Surrogate-model predictions

According to ML-predicted HSE06, P in place of one Al atom beside Ge substituting for La in rhombohedral perovskite LaAlO3 (remark: shallow levels aren't counted) has a ε(-1/-3) referenced to the valence band edge of 4.9 eV.
At the ML-HSE06 level, a nearest-neighbor pair of a Sr_Al substitution and a Ga atom occupying an Al site in wurtzite AlN (remark: shallow levels aren't counted) shows a transition level for +2/+1 relative to the VBM of 0.1 eV.
At the estimated HSE06 level, the S-on-O substitution and Te at a site normally held by O side by side in α-quartz SiO2 (remark: shallow levels aren't counted) shows a +3/+2 charge-state transition energy above the VBM of 0.08 eV.
At the surrogate HSE06 level, an extra As atom between lattice sites paired with substitutional Ti on the Ga site at nearest-neighbour distance in ZB GaAs (remark: shallow levels aren't counted) shows a (+2/+1) level measured from the valence band maximum of 0.14 eV.
According to estimated HSE06, Hf on the Zn sublattice with the N-on-O substitution as its nearest neighbour in wurtzite ZnO (space group P63mc) (remark: shallow levels aren't counted) has a +2/+1 level, VBM-referenced of 0.09 eV.
At the ML-HSE06 level, Te on O's site next to Y on Ti's site in anatase TiO2 (remark: shallow levels aren't counted) shows a +5/+3 level relative to the VBM of 1.54 eV.
According to ML-predicted HSE06, C on In's site next to Cl on O's site in bixbyite In2O3 (remark: shallow levels aren't counted) has a thermodynamic +1/0 level above the valence band of 2.58 eV.
At the estimated HSE06 level, a complex of Ag on the Ge site and a Sn atom occupying a Ge site in diamond-cubic Ge (remark: shallow levels aren't counted) shows an energy of the -1/-2 transition above the valence band top of 0.67 eV.
According to ML-estimated HSE06, the nearest-neighbour pair of the Lu_Sc substitutional defect and Hf on the Sc sublattice in bixbyite Sc2O3 (remark: shallow levels aren't counted) has a transition level above valence band (+2/+1) of 0.02 eV.
At the ML-predicted HSE06 level, a complex of substitutional C on the Zr sublattice and a Ge atom occupying a Hf site in Hf0.5Zr0.5O2 in hafnia's polar orthorhombic form, with Hf and Zr in alternate (001) planes (remark: shallow levels aren't counted) shows a ε(0/-2) above the valence band maximum of 4.06 eV.
At the estimated HSE06 level, a Ga atom occupying a C site paired with a Mg atom occupying a C site in 4H-SiC (remark: shallow levels aren't counted) shows a transition level above valence band (-2/-3) of 2.86 eV.
According to surrogate HSE06, interstitial Cr directly beside a single Be atom replacing Ga in monoclinic Ga2O3 (remark: shallow levels aren't counted) has a +1/0 ionization level above the VBM of 3.45 eV.